Machine-learning estimates, not calculations

{"compound": "antiferrodistortive SrTiO3", "system": "calcium substituting for titanium next to interstitial copper", "method": "estimated HSE06", "fixed-charge binding energy (q = +2) [eV]": 0.17}
{"compound": "sinoite (Si2N2O)", "system": "vanadium interstitial defect paired with a F substitutional on O", "method": "surrogate HSE", "binding energy (positive if they attract) (between neutral defects) [eV]": 2.92}
{"compound": "monoclinic ZrO2", "system": "interstitial Fe next to interstitial O", "method": "estimated HSE06", "remark": "shallow levels aren't counted", "E(+4/+3) − E_VBM [eV]": 0.41}
{"compound": "Sc2O3", "system": "Ta_int [+5], bixbyite", "method": "ML-estimated HSE06", "migration energy [eV]": 2.33}
{"compound": "wurtzite GaN", "system": "complex of Nb on the Ga site and a Be interstitial", "method": "ML-HSE06", "energy gain upon Nb_Ga(0) + Be_i(+2) + e⁻ → Nb_Ga–Be_i(+1) [eV]": 0.81}
{"compound": "hafnon, HfSiO4", "system": "nearest-neighbor pair of W substituting for Hf and a La_Hf substitution", "method": "ML-estimated HSE06", "binding energy evaluated at mid-gap [eV]": 0.42}
{"compound": "quartz-type GeO2", "system": "one Ga atom in place of a host Ge atom and one O atom in an interstitial position side by side", "method": "ML-predicted HSE06", "remark": "shallow levels aren't counted", "thermodynamic 0/-1 level above the valence band [eV]": 2.95}
{"compound": "Hf0.5Zr0.5O2 in hafnia's polar orthorhombic form, with Hf and Zr in alternate (001) planes", "system": "Li on Zr's site next to a vacancy of O", "method": "ML-HSE06", "complex binding energy, Li_Zr(-3) + v_O(+1) → Li_Zr–v_O(-2) [eV]": 1.23}
{"compound": "monoclinic Ga2O3", "system": "complex of Na replacing a Ga atom and a vacancy on the Ga site", "method": "ML-estimated HSE06", "remark": "shallow levels aren't counted", "energy of the +2/+1 transition below the conduction band bottom [eV]": 3.74}
{"compound": "anatase TiO2", "system": "single La atom replacing Ti next to the Ni interstitial", "method": "ML-estimated HSE06", "binding energy of the complex formed via La_Ti(+1) + Ni_i(+2) → La_Ti–Ni_i(+3) [eV]": -0.04}
{"compound": "HfO2", "space_group": "Pca21", "system": "migration of interstitial silver, polar orthorhombic, charge +2", "method": "estimated r2SCAN", "diffusion barrier [eV]": 1.67}
{"compound": "ZrSiO4", "space_group": "I41/amd", "system": "one Mn atom in an interstitial position directly beside interstitial Be", "method": "surrogate HSE06", "binding energy with pair and constituents neutral [eV]": 0.76}
{"compound": "4H-SiC", "system": "1NN complex of Sn substituting for C with the Si monovacancy", "method": "ML-HSE06", "binding energy (positive if they attract) (Sn_C(0) + v_Si(0) → Sn_C–v_Si(0)) [eV]": 4.47}
{"compound": "hexagonal La2O3", "system": "complex of tantalum in place of one lanthanum atom and substitutional zirconium on the lanthanum sublattice", "method": "surrogate HSE06", "remark": "shallow levels aren't counted", "transition level above valence band (0/-1) [eV]": 4.72}
{"compound": "bixbyite In2O3", "system": "Mg_In-Cl_i complex", "method": "ML-HSE06", "remark": "shallow levels aren't counted", "location of ε(+1/0) above the valence band edge [eV]": 0.45}
{"compound": "bulk 2H-WSe2", "system": "interstitial H paired with one Be atom in place of a host W atom at nearest-neighbour distance", "method": "estimated HSE06", "pair binding energy at total charge 0 [eV]": 0.94}
{"compound": "bulk 2H-MoS2", "system": "Li on the Mo site paired with Re substituting for Mo", "method": "surrogate HSE06", "remark": "shallow levels aren't counted", "thermodynamic -1/-2 level above the valence band [eV]": 0.66}
{"compound": "β-Si3N4", "system": "Ge_Si-C_i complex", "method": "ML-predicted HSE06", "fixed-charge binding energy for Ge_Si(0) + C_i(+1) → Ge_Si–C_i(+1) [eV]": 0.1}
{"compound": "zincblende Si₀.₅Ge₀.₅", "space_group": "F4̄3m, cubic", "system": "boron on the silicon site neighboring vanadium in an interstitial position, atomically ordered alloy", "method": "ML-predicted DFT-HSE06", "binding energy of the complex for (B_Si-vanadiumᵢ)[0] from B_Si[−] + vanadiumᵢ[+] (positive = bound) [eV]": 0.58}
{"compound": "AlN", "space_group": "P63mc", "system": "0 state of the Ar interstitial, wurtzite", "method": "estimated r2SCAN", "migration enthalpy [eV]": 0.98}
{"compound": "BN", "system": "+3 state of the I_N–V_N complex, zinc-blende", "method": "surrogate r2SCAN", "kinetic barrier to long-range diffusion [eV]": 7.22}
{"compound": "InGaZnO4", "space_group": "P2/m", "system": "nearest-neighbor pair of an extra, interstitial F atom and Hf in place of one Zn atom, an ordered alloy", "method": "ML-estimated HSE06", "remark": "shallow levels aren't counted", "thermodynamic +2/+1 level above the valence band [eV]": 0.24}
{"compound": "Y3Al5O12", "system": "+3 state of Cl in interstitial configuration, garnet", "method": "ML-HSE06", "migration barrier [eV]": 1.67}
{"compound": "cubic diamond (C)", "system": "Ni_i defect directly beside O at a site normally held by C", "method": "surrogate HSE06", "binding energy when E_F lies at the valence band's top [eV]": 0.16}